Learned estimates of DFT results for real and hypothetical materials (not calculations)

We ran ML-HSE06 on a learned potential's paths on Vac_O migration in ScLaO₃ (Pnma, orthorhombic) (ion charge: -2, path: the easiest) and found that its migration energy barrier is 0.48 eV. We ran ML-HSE06 on a learned potential's paths on Cu migration by the vacancy mechanism in Cu2(AsO4)F (C2/c) (charge: 2, path: the easiest) and found that its migration energy barrier is 0.98 eV. When Vac_Fe migration in CeFe₄Sb₂ (Amm2, orthorhombic) (path: the easiest) is calculated with ML-r²SCAN on a learned potential's paths, the migration energy barrier is 0.89 eV. We ran ML-r²SCAN on a learned potential's paths on Vac_C migration in ZrTaAlC (P6₃mc, hexagonal) (path: the easiest) and found that its migration energy barrier is 3.66 eV. When Ga migration by the vacancy mechanism in Ga8As7P (F-43m) (charge: 3, path: the easiest) is calculated with ML-HSE06 on a learned potential's paths, the migration energy barrier is 2.13 eV. When diffusion of interstitial Be in BeSb₄Te₇ (P3̄m1, trigonal) (ion charge: 2, path: the easiest) is calculated with ML-HSE06 on a learned potential's paths, the migration energy barrier is 0.77 eV. When Te migration by the interstitial mechanism in ZnIn2Te4 (I-4) (path: the easiest) is calculated with ML-HSE06 on a learned potential's paths, the migration energy barrier is 0.48 eV. We ran ML-HSE06 on a learned potential's paths on diffusion of interstitial Mg in ordered Hg₀.₂₅Mg₀.₇₅Te (P4̄3m, cubic) (ion charge: 2, path: the easiest) and found that its migration energy barrier is 0.79 eV. When Vac_Ca migration in Ca₂Ti₇O₁₆ (R3̄, rhombohedral) (ion charge: 2, path: the easiest) is calculated with ML-HSE06 on a learned potential's paths, the migration energy barrier is 1.16 eV. We ran ML-HSE06 on a learned potential's paths on Al migration by the interstitial mechanism in Cu2Al2Se3S (C2) (charge: 1, path: the easiest) and found that its migration energy barrier is 0.91 eV. When Vac_Er migration in erbium aluminate (Pnma, orthorhombic) (ion charge: 3, path: the easiest) is calculated with ML-HSE06 on a learned potential's paths, the migration energy barrier is 4.04 eV. When Vac_N migration in Hf₉ScN₇ (Imma, orthorhombic) (path: the easiest) is calculated with ML-r²SCAN on a learned potential's paths, the migration energy barrier is 3.12 eV. When Vac_N migration in Ba₃MnN₄ (Pbca, orthorhombic) (path: the easiest) is calculated with ML-r²SCAN on a learned potential's paths, the migration energy barrier is 1.28 eV. We ran ML-r²SCAN on a learned potential's paths on diffusion of interstitial Co in normal spinel cobalt gallate (ion charge: 2, path: the easiest) and found that its migration energy barrier is 0.55 eV. We ran ML-HSE06 on a learned potential's paths on Vac_Bi migration in BiSbS₃ (P2/m, monoclinic) (ion charge: 3, path: the easiest) and found that its migration energy barrier is 1.18 eV. We ran ML-r²SCAN on a learned potential's paths on diffusion of interstitial Ni in Ni₅Ga₃Al (P6₃/mcm, hexagonal) (path: the easiest) and found that its migration energy barrier is 0.42 eV. When Zr migration by the vacancy mechanism in BiZrOW (P4/nmm) (charge: 1, path: the easiest) is calculated with ML-r²SCAN on a learned potential's paths, the migration energy barrier is 2.57 eV. We ran ML-r²SCAN on a learned potential's paths on Mg migration by the vacancy mechanism in MgS (P63mc) (charge: 2, path: the easiest) and found that its migration energy barrier is 0.81 eV. When Vac_Sr migration in Sr₂Zn (Pnma, orthorhombic) (path: the easiest) is calculated with ML-r²SCAN on a learned potential's paths, the migration energy barrier is 0.33 eV. We ran ML-HSE06 on a learned potential's paths on Sn migration by the interstitial mechanism in Mg7Zn24SnO32 (P1) (charge: 3, path: the easiest) and found that its migration energy barrier is 0.94 eV. We ran ML-HSE06 on a learned potential's paths on Vac_Cu migration in copper(II) pyrophosphate (Fdd2, orthorhombic) (ion charge: 2, path: the easiest) and found that its migration energy barrier is 1.23 eV. When Vac_Hf migration in Hf₃GeO₈ (I4̄2m, tetragonal) (ion charge: 4, path: the easiest) is calculated with ML-r²SCAN on a learned potential's paths, the migration energy barrier is 2.89 eV. We ran ML-r²SCAN on a learned potential's paths on diffusion of interstitial Si in RuNiSi₄ (P4/mmm, tetragonal) (path: the easiest) and found that its migration energy barrier is 0.93 eV. When diffusion of interstitial La in Cs₂La₆SiO₁₂ (Pnma, orthorhombic) (ion charge: 2, path: the easiest) is calculated with ML-r²SCAN on a learned potential's paths, the migration energy barrier is 1.47 eV.